These calculated values have been blurred a little, so none is exact

Within approximate HSE06, a pair made of an interstitial fluorine atom and an interstitial fluorine atom (F_i–F_i) in ZnGaInO4 [#10] (ordered alloy structure) (remark: F_i can rearrange into a lower defect) is found to have a binding energy (> 0 is attractive) for neutral defects of 2.63 eV.